Machine-learning estimates, not calculations

Crystal, Method, Remark, Ideal work of separation (W_sep) [J/m^2]
CaTiO3(100) covered by SrSn(111), surrogate r²SCAN+rVV10, this method failed a lab check: work of separation, 1.2